{"compound": "Ti4V3Zn2C26", "space_group": "P3m1", "method": "ML-r2SCAN", "free-carrier plasma frequency [eV]": 2.28}
{"compound": "CaPt2AuB", "space_group": "I4mm", "method": "ML-r2SCAN", "free-carrier plasma frequency [eV]": 3.35}